Machine-learning estimates, not calculations

surrogate r2SCAN+rVV10 run on Co(0001) on B-ended VB2(0001) (aluminium diboride structure) (remark: this method has passed no lab check, and failed one on pairs that react) finished: work of separation W_sep = 4.88 J m⁻²
surrogate r2SCAN+rVV10 run on R3̄m GeSb₂Te₄ (0001) grown on Pm3̄m Sr₃BiN (110) finished: work of separation W_sep = 0.73 J m⁻²
surrogate r2SCAN+rVV10 run on I41/amd Sn(100) on R3m MoS2(0001) (remark: this method failed a lab check: work of separation) finished: work of separation W_sep = 0.42 J m⁻²
surrogate r2SCAN+rVV10 run on I4/mmm Y2BiO2(101) on P63/mmc LiNbO2(0001) (remark: this method failed a lab check: work of separation) finished: work of separation W_sep = 1.39 J m⁻²
surrogate r2SCAN+rVV10 run on P6₃/mcm Sc₅Ge₃ (0001) grown on P3̄m1 CaMg₂Sb₂ (0001) (remark: this method failed a lab check: work of separation) finished: work of separation W_sep = 2.09 J m⁻²
surrogate r2SCAN+rVV10 run on P6₃/mmc Zr₂InN (0001) grown on Cmce Ga (111) finished: work of separation W_sep = 3.5 J m⁻²
surrogate r2SCAN+rVV10 run on P6₃/mmc Ti₂InN (0001) grown on P6₃/mmc BaAgSb (0001) (remark: this method failed a lab check: work of separation) finished: work of separation W_sep = 0.66 J m⁻²
surrogate r2SCAN+rVV10 run on Cmcm Nb₂B₃ (111) grown on I4/mmm TiAl₃ (101) finished: work of separation W_sep = 3.54 J m⁻²